Properties predicted by machine learning for known or invented materials.

Sr3Pb on amorphous Al2O3
functional: ML-r2SCAN meta-GGA
remark: a learned potential made the glass; this method failed a lab check
effective work function: 3.2 eV

SrNi on amorphous SiO2
functional: ML-r2SCAN meta-GGA
remark: a learned potential made the glass; this method failed a lab check
effective work function: 2.9 eV